The ML-estimated average volume per atom associated with CoLiTeF8 is 13.46 Å³.

The ML-estimated bulk modulus associated with titanium diarsenide is 122 GPa.

The ML-estimated band gap E_g associated with Ni2NF is 1.73 eV.

The ML-estimated bulk modulus associated with Bi0.05Sb1.95Te3 is 32.7 GPa.

The ML-estimated formation enthalpy associated with Ag0.9Sb0.1 is 0.08 eV per atom.

The ML-estimated formation enthalpy associated with Tl4Pb0.92Mg0.08Se3 is -0.47 eV per atom.

The ML-estimated average volume per atom associated with Rb2SeI6 is 41.2 Å³.

The ML-estimated band gap E_g associated with Zn6O5Cl2 is 4.16 eV.

The ML-estimated total thermal conductivity associated with NbTmBa3GeS9 is 0.97 W/(m K).

The ML-estimated P-wave velocity associated with Tl4GeSe4 is 2.04 km·s⁻¹.

The ML-estimated band gap E_g associated with O24Re4Sr11 is 0.56 eV.

The ML-estimated transverse sound velocity associated with Mg2Si0.79Sn0.19Ge0.01Sb0.01 is 4.09 km s⁻¹.

The ML-estimated formation enthalpy associated with BH2NaO3 (space group P2_1/c) is -1.92 eV per atom.

The ML-estimated refraction index associated with ZrSr4As4 is 3.31.

The ML-estimated Debye characteristic temperature associated with HgAs2O4 is 174 K.

The ML-estimated melting point associated with Ir3OsO8 is 2159 K.